Estimated by a model fitted to DFT

Crystal & Space group & System & Theory & Remark & Result \\
\hline
ZnGaInO$_4$ & P2/m, no. 10 & H–Co defect pair ($\mathrm{H_{i}}$–$\mathrm{Co_{i}}$), atomically ordered alloy & ML-HSE & shallow levels aren't counted & charge-state transition level (3+/4+) under the CBM 2.98 eV \\
monoclinic HfO2 & P21/c & Ba on Hf's site next to interstitial N & estimated HSE & shallow levels aren't counted & charge-state transition level (5-/3-) under the CBM 1.52 eV \\
h-BN & P6$_3$/mmc, no. 194 & Sr–C defect pair ($\mathrm{Sr_{B}}$–$\mathrm{C_{N}}$) & surrogate HSE & shallow levels aren't counted & charge-state transition level (1-/0) under the CBM 2.43 eV \\
α-quartz SiO$_2$ & P3$_2$21, no. 154 & Be–I defect pair ($\mathrm{Be_{i}}$–$\mathrm{I_{O}}$) & surrogate HSE & shallow levels aren't counted & charge-state transition level (0/1+) under the CBM 1.48 eV \\